Learned estimates of DFT results:

ML-r2SCAN run on amorphous Ti88Lu12 oxide (remark: a learned potential made the glass) finished: static dielectric constant = 29.1